Machine-learning estimates, not calculations

Compound  Method  Remark  Work of interfacial separation [J/m2]
V8N(100) on a TaS2(0001) substrate  ML-r2SCAN+rVV10  -  3.23
KYS2(10-14) on a RbBr(110) substrate  ML-r2SCAN+rVV10  -  0.33
Ti2GaN(0001) on a MgPd(111) substrate  ML-r2SCAN+rVV10  -  3.65
SrTl(100) on an IrO2(101) substrate  ML-r2SCAN+rVV10  -  2.95
LaNbO4(110) on a NbBO4(110) substrate  ML-r2SCAN+rVV10  -  0.69
NbC(100) on a BaAgSb(0001) substrate  ML-r2SCAN+rVV10  this method failed a lab check: work of separation  0.53
Pd(100) on a La4Ti3O12(0001) substrate  ML-r2SCAN+rVV10  this method failed a lab check: work of separation  1.17
Im-3m Na(111) on 4H SiC(0001)B  ML-r2SCAN+rVV10  this method failed a lab check: work of separation  2.26